YNi3Si2 in Imma, orthorhombic
functional: ML-r2SCAN
intraband plasma frequency: 3.47 eV